Within ML-DFT-HSE06, IrAu2ZnSe4 (space group I-42m, no. 121) is found to have a predicted band-gap energy of 0.0 eV.
DyCu3S3 (space group R-3, no. 148) was studied in ML-G0W0 with spin-orbit coupling (remark: 4f levels left out), where its predicted band-gap energy equals 2.0 eV.
Within ML-DFT-HSE06, HgZnBr4 (space group R-3m) is found to have a predicted band-gap energy of 3.1 eV.
K2MnS3 (space group P1, no. 1) was studied in ML-DFT-HSE06, where its predicted band-gap energy equals 1.0 eV.
Within ML-DFT-HSE06, Cs6CdHo8 (space group Pa-3, no. 205) (remark: 4f levels left out) is found to have a predicted band-gap energy of 0.1 eV.
AgCrF4 (space group P21/c) was studied in ML-DFT-HSE06, where its predicted band-gap energy equals 3.7 eV.
Hf2N2O (space group P4_2/mmc, no. 131) was studied in ML-DFT-HSE06, where its predicted band-gap energy equals 2.7 eV.
KBi4Sr2O4F9 (space group I4/mmm) was studied in ML-DFT-HSE06, where its predicted band-gap energy equals 3.0 eV.
Within ML-DFT-HSE06, CuCrAs (space group P4/nmm, no. 129) is found to have a predicted band-gap energy of 0.0 eV.
Within ML-DFT-HSE06, CsKAgVS4 (space group I-4, no. 82) is found to have a predicted band-gap energy of 2.0 eV.
triclinic CaSi2O5 was studied in ML-HSEsol, where its predicted band-gap energy equals 7.0 eV.
C17H16INO2 (space group P21) was studied in ML-DFT-HSE06, where its predicted band-gap energy equals 4.0 eV.
Within ML-DFT-HSE06, RbBaYBr6 (space group P-31c, no. 163) is found to have a predicted band-gap energy of 5.8 eV.
Within ML-DFT-HSE06, Al2VO5 (space group Cmcm, no. 63) is found to have a predicted band-gap energy of 2.6 eV.
LiAlGe2As4 (space group I-4, no. 82) was studied in ML-HSE06 with spin-orbit coupling, where its predicted band-gap energy equals 1.3 eV.
AcTaO4 (space group P3_121, no. 152) was studied in ML-GW (G0W0@r²SCAN), where its predicted band-gap energy equals 6.7 eV.
Within ML-DFT-HSE06, RaEu2ZnO5 (space group Pnma, no. 62) is found to have a predicted band-gap energy of 2.8 eV.
NiTi2(PO4)3 (space group R-3c) was studied in ML-DFT-HSE06, where its predicted band-gap energy equals 0.1 eV.
AuGaFe2O6 (space group P-1, no. 2) was studied in ML-DFT-HSE06, where its predicted band-gap energy equals 2.6 eV.
Cs2Li3Tl2I3Cl4 (space group P-1, no. 2) was studied in ML-DFT-HSE06, where its predicted band-gap energy equals 4.4 eV.
KTaSb2O6 (space group Amm2, no. 38) was studied in ML-DFT-HSE06, where its predicted band-gap energy equals 3.2 eV.
Within ML-DFT-HSE06, Al2HfS5 (space group P6_3mc, no. 186) is found to have a predicted band-gap energy of 1.8 eV.
Within ML-G0W0 with spin-orbit coupling, ZnInAlS4 (space group I-4) is found to have a predicted band-gap energy of 3.8 eV.
Mg25Al2O28 (space group C2/m, no. 12) was studied in ML-DFT-HSE06, where its predicted band-gap energy equals 6.5 eV.